Output of a DFT surrogate for materials that may not exist

ML-HSE06 run on Bi2GeS5 in P21/c, As on Ge's site (remark: further charges may be stable) finished: (0/-1) thermodynamic transition level below the conduction band edge = 0.84 eV
ML-DD-RSH-CAM run on Sr₃GeO₄ in P2₁/m, Ge self-interstitial (remark: further charges may be stable) finished: (0/-1) thermodynamic transition level below the conduction band edge = 1.30 eV
ML-HSE06 run on Li₂GaBSe₄ in I-4, Li vacancy (remark: further charges may be stable) finished: (0/-1) thermodynamic transition level below the conduction band edge = 2.95 eV
ML-HSE06 run on AgBi2Se3Cl in P21/m, S on Cl's site (remark: further charges may be stable) finished: (0/-1) thermodynamic transition level below the conduction band edge = 1.13 eV
ML-r²SCAN+rVV10 with HSE06 band edges run on AgGaTeSe in Cc, Fe dopant on a Ga site (remark: further charges may be stable) finished: (0/-1) thermodynamic transition level below the conduction band edge = 0.81 eV
ML-DD-RSH-CAM run on CuGa₂AsS₂ in I-4m2, As-on-S antisite (remark: further charges may be stable) finished: (0/-1) thermodynamic transition level below the conduction band edge = 0.59 eV
ML-HSE06 run on Ag2CdSiTeSe3 in Cm, F on Te's site (remark: further charges may be stable) finished: (0/-1) thermodynamic transition level below the conduction band edge = 0.08 eV
ML-HSE06 run on LiRhO₂ in R-3m, Rh self-interstitial (remark: further charges may be stable) finished: (0/-1) thermodynamic transition level below the conduction band edge = 1.01 eV